formula & symmetry & method & heat of formation [eV/atom] \\
\hline
SrPt₂Ga₃ & Cmcm & ML-DFT (r2SCAN) & -0.82 \\
Nd₃Co₇Si₂ & R3̄m & ML-DFT (r2SCAN) & -0.22 \\